Machine-learning estimates, not calculations

We ran ML-predicted HSE06 on a nearest-neighbor pair of P on the O site and a Mg_Sn substitution in litharge-type SnO (remark: shallow levels aren't counted) and found that its 0/-1 ionization level above the VBM is 0.32 eV.
When the Ga_Ti-P_O pair in anatase TiO2 is calculated with estimated HSE06 (remark: shallow levels aren't counted), the transition level for +4/+2 relative to the VBM is 2.76 eV.
We ran ML-estimated HSE06 on Ga in place of one S atom next to interstitial H in 2H-MoS2 (remark: shallow levels aren't counted) and found that its transition level above valence band (+1/0) is 0.02 eV.
When substitutional Sc on the Hf site directly beside W occupying one Hf site in HfZrO4 (space group Pc) (an ordered alloy) is calculated with surrogate HSE06 (remark: shallow levels aren't counted), the +1/0 charge-state transition energy above the VBM is 3.25 eV.
We ran ML-estimated HSE06 on Ge on In's site next to W on In's site in crystalline InGaZnO4, with Ga and Zn ordered in rows (remark: shallow levels aren't counted) and found that its transition level for +3/+2 relative to the VBM is 2.41 eV.
We ran ML-estimated HSE06 on C in place of one O atom next to S at an O site in polar orthorhombic HfO2 (remark: shallow levels aren't counted) and found that its +8/+6 thermodynamic level (from VBM) is 0.84 eV.
We ran ML-estimated HSE06 on one Pd atom in place of a host Si atom as a nearest neighbour of the Sn_Si substitutional defect in diamond cubic Si (space group Fd-3m) (remark: shallow levels aren't counted) and found that its ε(+1/0) − E_V is 0.36 eV.
We ran ML-predicted HSE06 on Si substituting for O paired with the As-on-La substitution at nearest-neighbour distance in rhombohedral LaAlO3 (space group R-3c) (remark: shallow levels aren't counted) and found that its -2/-4 charge-state transition energy above the VBM is 4.38 eV.
When a N_O substitution paired with interstitial nickel in β-Ga2O3 is calculated with surrogate HSE06 (remark: shallow levels aren't counted), the E(0/-1) − E_VBM is 3.8 eV.
When a pair made of an interstitial vanadium atom and Cd at the Al position in theta-aluminum(III) oxide is calculated with ML-DFT-HSE06 (remark: shallow levels aren't counted), the (+/2+) charge transition level above the VBM is 0.26 eV.
We ran ML-predicted HSE06 on an extra Ni atom between lattice sites next to one Si atom in place of a host Al atom in wurtzite AlN (remark: shallow levels aren't counted) and found that its ε(+1/0) above the valence band maximum is 4.75 eV.
When the Na_Ga-Cl_i pair in ZB GaAs is calculated with ML-estimated HSE06 (remark: shallow levels aren't counted), the transition level for 0/-1 relative to the VBM is 0.14 eV.
When a complex of P substituting for Ce and a vacancy on the O site in fluorite CeO2 is calculated with ML-predicted HSE06 (remark: shallow levels aren't counted), the +1/-1 ionization level above the VBM is 3.01 eV.
We ran ML-predicted HSE06 on a complex of In occupying one La site and an extra Mn atom between lattice sites at nearest-neighbour separation in hexagonal La2O3 (space group P-3m1) (remark: shallow levels aren't counted) and found that its 0/-1 charge-state transition energy above the VBM is 4.27 eV.
When the F interstitial with Se at a site normally held by O as its nearest neighbour in quartz (SiO2) (space group P3221) is calculated with ML-estimated HSE06 (remark: shallow levels aren't counted), the transition level above valence band (+2/+1) is 0.36 eV.
We ran surrogate HSE06 on a nearest-neighbor pair of interstitial H and Sc at a Ge site in SiGe, ordered as zinc blende (the real alloy is random) (remark: shallow levels aren't counted) and found that its 0/-2 charge-state transition energy above the VBM is 0.99 eV.